Machine-learning estimates, not calculations

Within surrogate HSE, the (Hf_Ga + F_i) complex in monoclinic gallium sesquioxide (remark: shallow levels aren't counted) is found to have a donor level (+/0) above Ev of 0.8 eV.
Within ML-estimated HSE, the (Cl_C + Mg_C) complex in cubic diamond (carbon) is found to have an association energy (Cl_C^• + Mg_C′ → (Cl_C–Mg_C)^×, energy released on pairing) of 5.35 eV.